- Mg8Zn5In2Pt8 [P-4m2]: ML-r2SCAN meta-GGA spectral reflectance R(λ) at 550 nm 69.7 %
- RbScSnI6 [P312]: ML-r2SCAN+rVV10 V/N 45.5 Å³ per atom